Estimated by a model fitted to DFT

| Crystal | Theory | Remark | Work of separation W_sep [J/m²] |
|---|---|---|---|
| film of KH(110) on LaLuO3(100) | surrogate r²SCAN+rVV10 | - | 0.8 |
| film of W2C(010) on CaMoO4(101) | surrogate r²SCAN+rVV10 | this method failed a lab check: work of separation | 1.5 |
| film of B13C2(0001) on TaS2(0001) | surrogate r²SCAN+rVV10 | - | 2.2 |
| film of Nb4N5(001) on ZrC(100) | surrogate r²SCAN+rVV10 | - | 2.4 |
| Cd(0001) on top of PbF2(110) | surrogate r²SCAN+rVV10 | this method failed a lab check: a work of adhesion's change between two substrates | 0.4 |
| film of LiCl(100) on AgCuS(010) | surrogate r²SCAN+rVV10 | - | 0.3 |
| film of δ-NbN(100) on Sc4C3(100) | surrogate r²SCAN+rVV10 | this method failed a lab check: work of separation | 3.3 |
| film of SrBi2Ta2O9(100) on tetragonal HfO2(001) | surrogate r²SCAN+rVV10 | - | 1.9 |
| film of Pt(111) on As(0001) | surrogate r²SCAN+rVV10 | - | 2.1 |
| P63/mmc RhTe(10-10) on Cmcm CaTi2O4(021) | surrogate r²SCAN+rVV10 | - | 2 |
| Fm-3m HfN(100) on I4/mcm W5Si3(110) | surrogate r²SCAN+rVV10 | - | 2.9 |
| film of WB(001) on K2Se3(110) | surrogate r²SCAN+rVV10 | this method failed a lab check: work of separation | 1 |
| C2/m Ni3Sn4(20-1) on Fm-3m Ca(100) | surrogate r²SCAN+rVV10 | - | 2.1 |
| Ni(001) on MgTiO3(0001) (ilmenite structure) | surrogate r²SCAN+rVV10 | this method failed a lab check: a work of adhesion's change between two substrates | 1 |
| Ce(001) on top of PtCoO2(01−12) | surrogate r²SCAN+rVV10 | this method has passed no lab check, and failed one on pairs that react | 3.9 |
| film of SrNbO3(101) on TiGa3(001) | surrogate r²SCAN+rVV10 | - | 2.3 |
| film of NbC(100) on Lu2Ti2O7(100) | surrogate r²SCAN+rVV10 | this method failed a lab check: work of separation | 1.1 |
| film of KAlF4(001) on GaGeTe(0001) | surrogate r²SCAN+rVV10 | - | 0.1 |
| film of ZrTe3(10-1) on YMg(100) | surrogate r²SCAN+rVV10 | - | 3.1 |
| Fm-3m NaBr(100) on R-3m CuCrO2(1-102) | surrogate r²SCAN+rVV10 | - | 0.4 |
| film of Th3N4(0001) on MoSe2(0001) | surrogate r²SCAN+rVV10 | - | 0.4 |
| film of Nb(111) on CdSiAs2(110) | surrogate r²SCAN+rVV10 | this method failed a lab check: work of separation | 3.2 |
| film of Pd5B2(100) on Ti(10-10) | surrogate r²SCAN+rVV10 | - | 4.4 |
| Nb(110) on top of LaB6(111) | surrogate r²SCAN+rVV10 | this method has passed no lab check, and failed one on pairs that react | 3.4 |
| film of SrMg(110) on HfH2(112) | surrogate r²SCAN+rVV10 | - | 1.7 |
| film of Mo3Si(111) on PrH2(111) | surrogate r²SCAN+rVV10 | - | 3 |
| Cc Cu2SiSe3(010) on Cc Ga2Se3(010) | surrogate r²SCAN+rVV10 | - | 1.1 |
| P6222 NbGe2(10-10) on P3121 GeO2(10-11) | surrogate r²SCAN+rVV10 | this method failed a lab check: work of separation | 2.4 |
| film of Ta2N(11-2-1) on VTc(110) | surrogate r²SCAN+rVV10 | - | 4.7 |
| film of MgAu(110) on TiO2(110) (P42/mnm) | surrogate r²SCAN+rVV10 | this method failed a lab check: work of separation | 1.2 |
| P4/mbm Nb3Si2(100) on P63/mmc BN(0001) | surrogate r²SCAN+rVV10 | this method failed a lab check: work of separation | 0.8 |
| film of MoSi2(101) on W2C(101) | surrogate r²SCAN+rVV10 | - | 4.1 |